Learned estimates of DFT results for materials that may not exist (not simulated directly).

P63/mmc MoS2(0001) on Pnma LaYO3(100) was studied in ML-r2SCAN+rVV10 with HSE06 band edges, where its valence band offset ΔEv (positive if lower in the substrate) equals 0.84 eV.
Within ML-r2SCAN, a neutral Fe vacancy (VFe) in Fe7B3 (space group P6_3mc) (Fe-rich) is found to have a formation energy E_f of 1.62 eV.
HfZr6TaN8 (space group Fm-3m) was studied in ML-r2SCAN, where its ΔEf equals -1.84 eV per atom.
Within ML-r2SCAN+rVV10, ScCl3(0001) [R-3] on Al4C3(0001) [R-3m] (remark: this method failed a lab check) is found to have a work of separation of 0.24 J/m².
Within ML-r2SCAN, the a-ZrO2/crystalline Ti3ZrC4 interface (remark: a learned potential made the glass; this method failed a lab check) is found to have an EWF of 4.57 eV.
Within ML-r2SCAN, the (31-1) surface of Ni6Ge5 (space group C2/m) is found to have a surface energy σ of 1.43 J/m².
Within ML-r2SCAN+rVV10, MgB9N(0001) [R-3m] on NaCl(110) [Fm-3m] (remark: this method failed a lab check) is found to have a work of separation of 0.52 J/m².
Within ML-r2SCAN, Nb8V3N12 (space group R-3m) is found to have a shear modulus of 194 GPa.
Within ML-r2SCAN+rVV10, BiICl2 (space group C2/m) is found to have a hole effective mass of 2.00 mₑ.
Within ML-r2SCAN, a-SiO2/(Rb,Sr)Ox/a-HfO2 (interlayer with Rb:Sr = 50:50 and 10.9×10¹⁴ cations cm⁻²) (remark: a learned potential made the glass; this method failed a lab check; the HfO2 is largely crystalline) is found to have a Vt shift of -1.766 V.
Ru(0001)/BeO(10−10) was studied in ML-r2SCAN+rVV10 (remark: this method failed a lab check), where its work of separation equals 0.91 J/m².
the NaNbO3/Pb0.5Ba0.5HfO3 heterojunction, (001) orientation, at the in-plane lattice constant of BiSc0.25In0.75O3 was studied in an ML model of a dielectric-dependent hybrid+SOC (remark: this method failed a lab check), where its conduction band offset ΔEc (positive if lower in the first layer) equals 1.53 eV.
La2Pd3InZn4 (space group P-4m2) was studied in ML-r2SCAN, where its predicted Eg equals 0.00 eV.
Within ML-HSE06, Ga-site Mg (MgGa) in GaAlO3 (space group Pna2_1) (remark: further charges may be stable) is found to have a (-1/0) charge transition level above the VBM of 1.08 eV.
the a-ZrO2/crystalline AgTaC2 interface was studied in ML-r2SCAN (remark: a learned potential made the glass), where its unrelaxed W_sep equals 1.57 J/m².
Zn8Al3Rh5O20 (space group P63/mmc) was studied in ML-r2SCAN, where its ε∞ (r2SCAN) equals 5.11.
Within ML-r2SCAN, the a-Al2O3/SbNb interface (remark: a learned potential made the glass) is found to have an unrelaxed W_sep of 0.27 J/m².
Within ML-r2SCAN, a neutral K vacancy in K2TcN3 (space group Cmcm) (K-rich) is found to have a formation energy E_f of 2.48 eV.
Within ML-r2SCAN, Ba6Zn3AgPt10Rh (space group I-4m2) is found to have a predicted Eg of 0.00 eV.
Within ML-r2SCAN+rVV10, W(110)/PtCoO2(01−12) (remark: this method failed a lab check) is found to have a work of separation of 3.68 J/m².
Si on N's site in AlN (space group Fm-3m) was studied in ML-r2SCAN with HSE06 band edges (remark: further charges may be stable), where its (-1/0) charge transition level above the VBM equals 2.48 eV.
the Si/Al0.75In0.25P heterojunction, (001) orientation, at the in-plane lattice constant of Si0.09375Ge0.90625 was studied in ML-HSE06+SOC (remark: this method failed a lab check), where its valence band offset ΔEv (positive if lower in the second layer) equals 0.62 eV.
Within ML-r2SCAN+rVV10, amorphous Si23Ge9Te68 (remark: a learned potential made the glass) is found to have a ΔEf of 0.04 eV per atom.
Within ML-r2SCAN, a-Y19.2Si18.7B4.7O25.8N31.6 (remark: a learned potential made the glass) is found to have a total dielectric constant (electronic + ionic) of 13.8.
Within ML-r2SCAN+U and HSE06, La9Lu3Mg2Ni3O24 (space group R32) is found to have an ion-clamped dielectric constant of 4.71.
Within ML-r2SCAN, amorphous W85Al15 (remark: a learned potential made the glass; the modulus is about 15% above a fully relaxed glass's) is found to have a Young's modulus E of 221 GPa.
NbFe4Pt5 (space group P4/mmm) was studied in ML-r2SCAN, where its plasma frequency ωp equals 5.12 eV.
Within ML-r2SCAN+rVV10, Tl5SrWNbSe8 (space group Pc) is found to have an incompressibility of 21.9 GPa.
Within ML-r2SCAN+rVV10, from the Fermi surface, Zr6TaIn3C6Bi2 (space group P2/m) is found to have a directionally averaged Drude plasma energy of 3.96 eV.
a-Y25Ta13.5O42.5N19.1 was studied in ML-r2SCAN (remark: a learned potential made the glass), where its formation energy E_f equals -2.72 eV per atom.
Ca2ScUS6 (space group P2_1/c) was studied in ML-r2SCAN, where its ε∞ (r2SCAN) equals 6.68.
Y3Ca2Mg4 (space group P-3m1) was studied in ML-r2SCAN, where its shear modulus equals 19.2 GPa.